Rough figures, taken from calculations and perturbed at random

According to approximate HSE06, the Mg$_{\mathrm{Si}}$-C$_{\mathrm{i}}$ associate in 4H-SiC (No. 186) (remark: Mg_Si–C_i can rearrange into a lower defect) has a pair binding energy (Mg$_{\mathrm{Si}}$′′ + C$_{\mathrm{i}}^{•}$ → (Mg$_{\mathrm{Si}}$-C$_{\mathrm{i}}$)′, > 0 is attractive) of 2.24 eV.
At the approximate HSE06 level, Al vacancy in alpha-Al2O3 (R-3c) (remark: v_Al can rearrange into a lower defect) shows a triple acceptor level (3−/2−) above E$_v$ of 1.81 eV.
At the approximate HSE06 level, the Ba$_{\mathrm{Hf}}$-Nb$_{\mathrm{Hf}}$ associate in monoclinic HfO$_2$ (No. 14) (remark: the host may rearrange around Ba_Hf–Nb_Hf(+1)) shows a transition level (−/+) above E$_v$ of 1.22 eV.
According to approximate HSE06, the Cl$_{\mathrm{O}}$-Si$_{\mathrm{Zr}}$ associate in m-ZrO$_2$ has a pair binding energy (E$_F$ at midgap, > 0 is attractive) of 1.48 eV.
According to approximate HSE06, Si on Ga's site next to Zn on Ga's site in zinc-blende GaP (F-43m) has a pair binding energy (neutral pair from neutral constituents, > 0 is attractive) of 2.46 eV.
According to approximate HSE06, the W$_{\mathrm{Hf}}$-v$_{\mathrm{Hf}}$ associate in HfZrO$_4$ (No. 7) (ordered alloy) (remark: the host may rearrange around W_Hf–v_Hf(+1); W_Hf–v_Hf can rearrange into a lower defect; the host may rearrange around v_Hf(-1); v_Hf can rearrange into a lower defect; a level of W_Hf–v_Hf may be missing) has a pair binding energy (W$_{\mathrm{Hf}}^{••}$ + v$_{\mathrm{Hf}}$′ → (W$_{\mathrm{Hf}}$-v$_{\mathrm{Hf}}$)$^{•}$, > 0 is attractive) of 0.68 eV.
At the approximate HSE06 level, the Cd$_{\mathrm{In}}$-Cd$_{\mathrm{In}}$ associate in zinc blende InP shows a pair binding energy (E$_F$ at midgap, > 0 is attractive) of -0.08 eV.
At the approximate HSE06 level, Co interstitial migration in zinc blende BN (neutral charge state, unpaired electrons: 1) shows a migration barrier in all three dimensions of 0.58 eV.